tetragonal AlCu2CaS4 (I-42m, No. 121) by ML-r2SCAN => unscreened plasma frequency 1.72 eV
orthorhombic ZnPtIn (100) (Pnma, No. 62) by ML-r2SCAN => E_vac − E_F 4.17 eV